AlAuBa [P4/nmm, no. 129] | ML-r²SCAN | TD: 148 K
GaBO3 [Pnma] | ML-r²SCAN | TD: 728 K
SrRh6SiBi3 [P-6m2] | ML-r²SCAN | TD: 289 K
Sb2CuZnBi2O2 [P-4m2, no. 115] | ML-r²SCAN | TD: 182 K
TiInI3 [C2/m, no. 12] | ML-r²SCAN+U+rVV10 | TD: 114 K
InCs6S4 [P6_3mc, no. 186] | ML-r²SCAN+rVV10 | TD: 135 K
Al2ZnPt2RhCa3 [Amm2, no. 38] | ML-r²SCAN | TD: 268 K
Pd12InNb2Mg [P4/mmm, no. 123] | ML-r²SCAN | TD: 360 K
MnCo2TiO6 [R3] | ML-r²SCAN+U | TD: 664 K
CaVAl11 [C2/m] | ML-r²SCAN | TD: 535 K
IrRhNiHf [Pmmm, no. 47] | ML-r²SCAN | TD: 381 K
Pt9Ga2Zn2Al2Y [Cm, no. 8] | ML-r²SCAN | TD: 279 K